orthorhombic NaTaNbAgO6 (P21212, orthorhombic); ML-DD-r²SCANH with spin-orbit coupling; predicted band gap: 3.73 eV
triclinic Cs8Sn3Ge4Pb3Se5S4 (P-1, triclinic); ML-HSE; predicted band gap: 1.87 eV
MgSiAs2 (I-42d); ML-HSE06+D3; predicted band gap: 1.77 eV
Mg3Ge2Te5 (R3m); ML-HSE; predicted band gap: 1.33 eV
BaSrFeBiF14 (P3m1); ML-HSE; predicted band gap: 3.14 eV
CdRh4O7 (C2/c); ML-G0W0 with spin-orbit coupling; predicted band gap: 1.54 eV
Cu4HgSe3 (Amm2); ML-HSEsol; predicted band gap: 0.10 eV
orthorhombic Sc3In4Ag7Te6Se8 (Cmc21, orthorhombic); ML-DD-r²SCANH with spin-orbit coupling; predicted band gap: 1.57 eV
tetragonal MgWGeN4 (I-4, tetragonal); ML-HSE; predicted band gap: 3.66 eV
PrNbO4 (P21/c); ML-HSE (remark: 4f levels left out); predicted band gap: 4.86 eV
C14H9BrN2O2 (P1); ML-HSE; predicted band gap: 3.27 eV
NaRhS2 (R-3m); ML-HSE; predicted band gap: 2.05 eV